Estimated by a model fitted to DFT

ML-predicted r2SCAN+rVV10 run on KAgO(110)/CaGeN₂(100) interface finished: work of separation = 0.81 J/m²
ML-predicted r2SCAN+rVV10 run on Pnma SrHfO3(010) on Pbam Ca2SnO4(111) finished: work of separation = 1.5 J/m²
ML-predicted r2SCAN+rVV10 run on lead sulfide (110)/cadmium tin phosphide (110) interface finished: work of separation = 0.98 J/m²
ML-predicted r2SCAN+rVV10 run on Fm-3m Pb(111) on P63/mmc Ti2AlC(0001) finished: work of separation = 2.68 J/m²